## Sr4ON2 (P21/c)
ML-r²SCAN results
remark: without LO-TO splitting
highest Γ-point phonon frequency: 468 cm⁻¹

## In0.375Ga0.625As0.75P0.25/In0.0625Al0.625Ga0.3125As interface (substrate: Al0.25Ga0.75P(110))
ML-HSE06 + spin-orbit coupling results
remark: this method failed a lab check
CBO (In0.0625Al0.625Ga0.3125As − In0.375Ga0.625As0.75P0.25): 0.1 eV

## HfNI in bilayer form
ML-r2SCAN+rVV10 results
remark: this method failed a lab check
work of adhesion (Wad): 0.28 J/m²

## monolayer MoTe2 on Sc(0001)
ML-r2SCAN+rVV10 results
unrelaxed W_sep: 1.6 J/m²

## Co2TaVO6 (R3)
ML-r2SCAN+U and HSE06 results
electronic contribution to the dielectric constant: 5.1

## SrSe (100) covered by HgIn (01-12)
ML-r2SCAN+rVV10 results
remark: this method failed a lab check
ideal work of separation (W_sep): 0.6 J/m²

## ferroelectric orthorhombic HfO2 (100) covered by Ti2O (0001)
ML-r2SCAN+rVV10 results
remark: this method failed a lab check
ideal work of separation (W_sep): 3.2 J/m²

## film of Pd (001) on α-MoB-structured MoB (110)
ML-r2SCAN+rVV10 results
remark: this method failed a lab check
separation work: 4.1 J/m²

## interface between Pb3Os and a-HfO2, interfacial oxygen 7 nm⁻²
ML-r²SCAN results
remark: a learned potential made the glass; this method failed a lab check
effective workfunction Φ_eff: 4.7 eV

## Rb4Li4TeSe3O16 (I-4)
ML-r2SCANh results
enthalpy of formation: -1.6 eV/atom

## Mn3CoMo6P11 (P2221)
ML-r²SCAN results
enthalpy of formation: -0.6 eV/atom

## TiC (100) covered by Sn (110)
ML-r2SCAN+rVV10 results
remark: this method failed a lab check
ideal work of separation (W_sep): 1.4 J/m²

## Rh2Ir2Pt (I4/mmm), (001)-oriented surface
ML-RPBE results
RPBE-calculated hydrogen adsorption energy ΔE_H*: -0.3 eV

## amorphous 54ZnO-26TiO2-20HfO2 (mol%)
ML-r2SCAN+rVV10 results
remark: a learned potential made the glass
gravimetric density: 6.2 g/cm3

## Ga2TeS4 (Pmma)
ML-r²SCAN results
estimated bandgap energy: 1.7 eV

## interface between ReSi3 and a-ZrO2, interfacial oxygen 2 nm⁻²
ML-r²SCAN results
remark: a learned potential made the glass; this method failed a lab check
effective workfunction Φ_eff: 3.9 eV